Calculated results with some random noise added

HfZrO4 (Pc), oxygen vacancy beside gallium in place of one hafnium atom, an ordered alloy
functional: approximate HSE06
+2/+1 level, VBM-referenced: 1.03 eV

beta-Ga2O3, S_O-Zn_Ga complex
functional: approximate HSE06
position of the +3/+1 level above the VBM: 2.02 eV